{"formula": "amorphous Ti0.52Zr0.29Si0.19O2", "xc": "ML-r2SCAN+rVV10", "remark": "a learned potential made the glass", "elastic modulus [GPa]": 112}
{"formula": "amorphous Al49Hf47Ta4 oxide", "xc": "ML-r2SCAN+rVV10", "remark": "a learned potential made the glass", "elastic modulus [GPa]": 153}
{"formula": "amorphous Hf12S37Sn12Te39", "xc": "ML-r2SCAN+rVV10", "remark": "a learned potential made the glass", "elastic modulus [GPa]": 26}
{"formula": "amorphous B0.7Si0.2Ti0.1", "xc": "ML-DFT (r2SCAN)", "remark": "a learned potential made the glass; the modulus is about 15% above a fully relaxed glass's", "elastic modulus [GPa]": 183}
{"formula": "amorphous Al20Cu55W25", "xc": "ML-DFT (r2SCAN)", "remark": "a learned potential made the glass; the modulus is about 15% above a fully relaxed glass's", "elastic modulus [GPa]": 129}
{"formula": "amorphous As6S25Sn69", "xc": "ML-r2SCAN+rVV10", "remark": "a learned potential made the glass", "elastic modulus [GPa]": 39}
{"formula": "amorphous Hf57Y43 oxynitride with 11% N", "xc": "ML-r2SCAN+rVV10", "remark": "a learned potential made the glass", "elastic modulus [GPa]": 132}
{"formula": "amorphous Ag38In7Se55", "xc": "ML-r2SCAN+rVV10", "remark": "a learned potential made the glass", "elastic modulus [GPa]": 35}
{"formula": "amorphous Si0.51Mg0.26P0.23O1.855", "xc": "ML-r2SCAN+rVV10", "remark": "a learned potential made the glass", "elastic modulus [GPa]": 67}
{"formula": "amorphous Zr95Ni3Sr2 oxynitride with 23% N", "xc": "ML-r2SCAN+rVV10", "remark": "a learned potential made the glass", "elastic modulus [GPa]": 143}
{"formula": "amorphous P13Se7Te80", "xc": "ML-r2SCAN+rVV10", "remark": "a learned potential made the glass", "elastic modulus [GPa]": 19}
{"formula": "amorphous Zr0.48Hf0.28Si0.24O2", "xc": "ML-r2SCAN+rVV10", "remark": "a learned potential made the glass", "elastic modulus [GPa]": 119}